These calculated values have been blurred a little, so none is exact

Crystal  Space group  Case  Functional  E_c − ε(3+/−) [eV]
hafnium oxide HfO2  #29  tantalum-on-hafnium substitution complexed with a carbon-on-oxygen substitution  approximate HSE06  2.82